Machine-learning estimates, not calculations

monoclinic ZrO2 (P21/c), Ta_Zr substitutional defect with an interstitial Cl atom as its nearest neighbour / ML-HSE06 / reaction energy gain for Ta_Zr(+1) + Cl_i(-1) → Ta_Zr–Cl_i(0) 0.4 eV
alpha-Al₂O₃ (R-3c), scandium atom occupying an aluminum lattice site neighboring interstitial vanadium / ML-DFT-HSE06 / binding energy of the complex (positive if bound) for Sc_Al× + vanadiumᵢ× ⇌ (Sc_Al–vanadiumᵢ)× 0.82 eV
o-HfO2 (Pca21), Be_i defect as a nearest neighbour of C at an interstitial site / ML-HSE06 (remark: shallow levels aren't counted) / position of the 0/-2 level above the VBM 4.87 eV
wurtzite GaN (P63mc), Cd on Ga's site next to interstitial C / ML-predicted HSE06 / binding energy (positive if they attract) (Fermi level at the conduction band's bottom) 0.2 eV
4H-SiC, single Li interstitial as a nearest neighbour of F at an interstitial site / estimated HSE06 / binding energy when E_F lies at the valence band's top 0.34 eV
zinc-blende GaAs, N on As's site next to Y on Ga's site / surrogate HSE06 / binding energy (Fermi level at mid-gap) 0.69 eV
silicon, Fe_i-Na_i pair / ML-predicted HSE06 / binding energy (positive if they attract) (between neutral defects) 0.15 eV
quartz-type GeO2, F replacing an O atom next to Te in place of one O atom / ML-estimated HSE06 (remark: shallow levels aren't counted) / transition level above valence band (+4/+3) 0.16 eV